Estimated by a model fitted to DFT

ML-estimated HSE run on C in Fd-3m, O on C's site next to interstitial Mn finished: binding energy E_b (energy cost of separating the pair) for O_C[0] + Mn_i[1+] ⇌ (O_C–Mn_i)[1+] = 4.29 eV